Surrogate-model predictions for materials that may not exist (not calculations)

Calculations on amorphous Mo64Ca36 oxide with ML-r²SCAN+rVV10 (remark: a learned potential made the glass) yield a Young's modulus of 48.0 GPa.
With ML-hybrid DFT (HSE06), we obtain for amorphous Ge₃₅Se₆₅ (remark: a learned potential made the glass) a predicted gap without tail states of 2.14 eV.
Calculations on Sc₂InSn₂PdF₁₉ [P2₁] with ML-DFT (r2SCAN) yield a formation energy of -3.07 eV per atom.
With ML-r²SCAN and r²SCAN+rVV10, we obtain for Cu₂InAlSe₄ [I4̄] a static dielectric constant of 10.7.
Calculations on LiAg₂F₆ [C2/c] with ML-hybrid DFT (HSE06) yield a predicted band gap of 1.76 eV.
Calculations on BaRh₄Sb₁₂ [Im3̄] with ML-r²SCAN+rVV10 yield a plasma frequency of 2.25 eV.
Calculations on the niobium disulfide/single-layer platinum ditelluride junction with ML-r²SCAN+rVV10 with HSE06 band edges (remark: this method failed a lab check) yield an electron barrier of 1.03 eV.
Calculations on double-layer Ta₃GeTe₆ with ML-r²SCAN+rVV10 (remark: this method failed a lab check) yield a work of separation of 0.364 J/m².
Calculations on NaNO₂ (sodium nitrite) [P2₁/c] with ML-DFT (r2SCAN) yield a mean electron effective mass of 8.6 electron masses.
Calculations on amorphous Ge48Al34Sc18 oxynitride with 22% N with an ML model of a learned potential yield a density of 3.67 g/cm³.
Calculations on InGaAs₂(001) with a HfOs overlayer with ML-r²SCAN with HSE06 band edges (remark: this method failed a lab check) yield an electron barrier of -0.15 eV.
Calculations on Zr₃PbSn₄O₁₂ [P3] with ML-hybrid DFT (HSE06) yield an electronic permittivity of 4.69.
With ML-DFT (r2SCAN), we obtain for SrSiNi6As2 [Cm] a shear modulus of 45.9 GPa.
Calculations on Sb vacancy migration in Sb₄Te₃ [R3̄m] (path: the easiest) with ML-r²SCAN+rVV10 on a learned potential's paths yield a migration barrier of 1.27 eV.
Calculations on vanadium substituting for Ti in Ti₃GeO₈ [C222] with ML-hybrid DFT (HSE06) (remark: further charges may be stable) yield a transition level above valence band (+1/0) of 1.95 eV.
Calculations on a Nb monovacancy in Ba₂NbN₃ [Pmna] with ML-r²SCAN with HSE06 band edges (remark: further charges may be stable) yield a transition level above valence band (+1/0) of 1.76 eV.
With ML-r²SCAN+rVV10 with HSE06 band edges, we obtain for P42/nmc ZrO2(101) on Fm-3m CaS(100) a valence offset (film less substrate) of -2.17 eV.
With ML-r²SCAN+rVV10 with HSE06 band edges, we obtain for CuAu(101) on top of BaO-ended cubic perovskite-type barium stannate (001) an electron barrier of 0.24 eV.
Calculations on CuThO₃ [Pm3̄m] with ML-r²SCANh (remark: without LO-TO splitting) yield a highest zone-center phonon frequency of 512 cm⁻¹.
Calculations on a Na₂Ga₃SbO₈(111) slab [P4₃32] with ML-DFT (r2SCAN) yield an ionization potential of 5.16 eV.
With ML-DFT (r2SCAN), we obtain for a crystalline zinc/amorphous alumina stack (remark: a learned potential made the glass; this method failed a lab check) an effective work function of 4.03 eV.
Calculations on amorphous 72.3GeO₂·9Al₂O₃·14.7TiO₂·4Bi₂O₃ with ML-r²SCAN with HSE06's shift (remark: a learned potential made the glass; this method failed a lab check) yield a predicted Tauc gap of 4.65 eV.
With ML-r²SCAN+U, we obtain for Ba₂NiF₆ [I4/mmm] a predicted band gap of 5.08 eV.
With ML-HSE06 with spin–orbit coupling, we obtain for In0.5625Ga0.4375As/Zn0.125Mg0.875S0.875Se0.125 on GaAs(110) (remark: this method failed a lab check) an electron barrier from the first layer into the second of 0.82 eV.